Machine-learning estimates for known or invented materials (not first-principles results).

formula  space group  system  theory  specific surface energy [J/m²]
TiPt2Ge  P63/mmc  (0001) surface  ML-r2SCAN  1.56
Be$_3$Cd$_2$Si$_5$Hg$_3$Au$_4$S$_{20}$ (001) surface  P2$_1$/c, monoclinic  -  ML-r2SCAN  0.25
K5(O2)Br3  R3c  (10-14) surface  ML-r2SCAN  0.23
Pd$_2$AuAsTe$_4$ (110) surface  I$\bar{4}$2m, tetragonal  -  ML-r2SCAN  0.29
Ba15Zr16O45(TeO3)  P1  (011) surface  ML-r2SCAN  1.13
BiAg$_3$ (20$\bar{2}$1) surface  P6$_3$/mmc, hexagonal  -  ML-r2SCAN  0.59
Zr$_{12}$Hf$_6$Ge$_{18}$Se$_3$O (110) surface  P4mm, tetragonal  -  ML-r2SCAN  1.39
AcYAl2O6  Pmc21  (010) surface  ML-r2SCAN  1.55